# Surrogate-model predictions for real and hypothetical materials (not calculations)

Compound, Symmetry, System, Theory, Remark, Result
cubic NdMg2(100)/cubic In2O3(100) interface, -, -, ML-r2SCAN+rVV10 with HSE06 band edges, this method failed a lab check; 4f levels left out, hole barrier 3.32 eV
I4/mmm Y2BiO2(001) on Cmcm VB(111), -, -, ML-r2SCAN+rVV10, -, contact potential -0.46 eV
orthorhombic Hf1 O4 Pt1, "Cmmm, orthorhombic", -, ML-r²SCAN, -, vibrational free energy (200 K) 60.3 meV/atom
trigonal Al3 Ba3 O14 Sb1 Si2, "P321, trigonal", -, ML-HSE06, -, predicted least direct gap 5.84 eV
orthorhombic Ba1 Ga1 N1, "Cmcm, orthorhombic", (010) face, ML-r2SCAN+rVV10, -, tensile surface stress averaged over directions 0.63 N/m
CrIrPt3Rh8Au3, P1, -, ML-r²SCAN, -, cohesive energy 5.08 eV/atom
W(110) [Im-3m] deposited on orthorhombic Ta3I7(001), -, -, ML-r2SCAN+rVV10, -, interface dipole 0.10 eV
tetragonal Ga2 Si1 Zn1, "P4/mmm, tetragonal", -, ML-r2SCAN+rVV10, -, states at Fermi level 0.349 per eV per atom
monoclinic Be3 Cd1 O8 Sr4, "Cm, monoclinic", temp. 300 K, ML-r2SCAN+U, -, lattice thermal diffusivity 0.94 mm²/s
tetragonal Ag2 In1 Zn3, "P4/mmm, tetragonal", -, ML-r²SCAN, -, rms Fermi velocity 13.0 ×10⁵ m/s
orthorhombic In2 Nb1 Rh1, "Cmcm, orthorhombic", -, ML-r²SCAN, -, reflectance (550 nm) 52.4 %
Hf5CoSb3, P63/mcm, -, ML-r2SCAN+rVV10, -, net magnetic moment 0.001 μB per atom